Estimated by a model fitted to DFT

wurtzite GaN, first-neighbour pair formed by Sc on the Ga sublattice and Ta occupying one Ga site | surrogate HSE06 (remark: shallow levels aren't counted) | +1/0 ionization level above the VBM: 2.97 eV
HfO2 in Pca21, B_Hf-S_O complex | ML-estimated HSE06 (remark: shallow levels aren't counted) | +3/+1 ionization level above the VBM: 2.15 eV
silicon, Br substituting for Si with interstitial Fe as its nearest neighbour | estimated HSE06 | energy released by the reaction Br_Si(+1) + Fe_i(+1) → Br_Si–Fe_i(+2): 0.36 eV
C in Fd-3m, interstitially diffusing Ga [0], diamond-cubic | ML-estimated HSE06 | migration barrier: 3.13 eV